Surrogate-model predictions (not first-principles results):

At the ML-DFT-HSE06 level, tetragonal Ba9Ca3PF29(102) [#139] (from the bulk band edges) shows an ionization energy of 8.1 eV.

At the ML-DFT-r2SCAN level, the (001) surface of RbFeZrS3 [Cmcm] shows a surface energy of 0.4 J/m².

At the ML-DFT-r2SCAN level, orthorhombic MgHg2Se2S [#36] (at 300 K) shows an isotopically pure lattice thermal conductivity of 0.5 W/(m K).

At the ML-r2SCAN+rVV10 level, orthorhombic CsRbCdSnSe4(011) [#43] shows a surface energy of 0.3 J/m².